Crystal, Theory, Remark, ε(0)
IGTO glass (In:Ga:Sn = 46:33:21), ML-r2SCAN, a learned potential made the glass, 14.6
zirconium hafnium niobium oxide glass (Zr₀.₆₄Hf₀.₁₉Nb₀.₁₇O₂.₀₈₅), ML-r2SCAN, a learned potential made the glass, 23.2
amorphous P75As25 oxide, ML-r2SCAN, a learned potential made the glass, 6.37
amorphous Fe69P31 oxide, ML-r2SCAN, a learned potential made the glass, 10.2